Calculated results with some random noise added

Within approximate HSE06, Al on Si's site next to Be on Si's site in 4H-SiC (P63mc) (remark: Al_Si–Be_Si(+1) may not be converged; at or just beyond a band edge in HSE06) is found to have a (+/0) charge transition level above the VBM of 0.2 eV. Within approximate HSE06, the complex formed by a lanthanum-on-hafnium substitution and a lutetium-on-hafnium substitution (La<sub>Hf</sub>–Lu<sub>Hf</sub>) in monoclinic HfO<sub>2</sub> (P2<sub>1</sub>/c, no. 14) (remark: the host may rearrange around La_Hf–Lu_Hf(0)) is found to have a (0/2−) charge transition level above the VBM of 1.02 eV. The complex formed by an iron-on-gallium substitution and a scandium-on-gallium substitution (Fe<sub>Ga</sub>–Sc<sub>Ga</sub>) in GaN was studied in approximate HSE06, where its (+/0) charge transition level above the VBM equals 0.59 eV. Within approximate HSE06, the complex formed by a carbon-on-aluminum substitution and a missing oxygen atom (C<sub>Al</sub>–v<sub>O</sub>) in corundum (Al<sub>2</sub>O<sub>3</sub>) (remark: C_Al–v_O(-1) can rearrange into a lower defect; C_Al–v_O can rearrange into a lower defect) is found to have a (+/−) charge transition level above the VBM of 4.98 eV. The complex formed by an aluminum-on-zinc substitution and interstitial fluorine (Al<sub>Zn</sub>–F<sub>i</sub>) in InGaZnO<sub>4</sub> (P2/m, no. 10) (ordered mixed crystal) was studied in approximate HSE06 (remark: the host may rearrange around Al_Zn–F_i(+1)), where its (+/0) charge transition level above the VBM equals 0.73 eV. A gallium-on-silicon substitution (Ga<sub>Si</sub>) in quartz (SiO<sub>2</sub>) (P3<sub>2</sub>21, no. 154) was studied in approximate HSE06, where its (+/0) charge transition level above the VBM equals 0.05 eV.